# Machine-learning estimates for possibly hypothetical materials (not calculations)

## Ca2HfO4 in Pbam, N on O's site
ML-HSE06 results
remark: further charges may be stable
transition level above valence band (0/-1): 2.04 eV